## interface between Pt(001) and YAlO3(001)
ML-r2SCAN+rVV10 with HSE06 band edges results
electron Schottky barrier: 4.24 eV

## Sn(100) on ZrO2-ended BaZrO3(001) (cubic perovskite structure)
ML-r2SCAN+rVV10 with HSE06 band edges results
electron Schottky barrier: 1.46 eV

## CoAl(110) on Ta2O5(110) (B-type pentoxide structure)
ML-r2SCAN+rVV10 with HSE06 band edges results
electron Schottky barrier: 1.48 eV

## interface between Zr(0001) and CaWO4(001)
ML-r2SCAN+rVV10 with HSE06 band edges results
electron Schottky barrier: 1.03 eV

## Os(0001) on V2O5(001) (shcherbinaite structure)
ML-r2SCAN+rVV10 with HSE06 band edges results
electron Schottky barrier: 0.47 eV

## Au(111) on MgF2(100) (rutile structure)
ML-r2SCAN+rVV10 with HSE06 band edges results
electron Schottky barrier: 3.25 eV

## interface between Ni(001) and LiCl(001)
ML-r2SCAN+rVV10 with HSE06 band edges results
electron Schottky barrier: 3.56 eV

## Sn(100) on GeO2(0001) (quartz structure)
ML-r2SCAN+rVV10 with HSE06 band edges results
electron Schottky barrier: 0.28 eV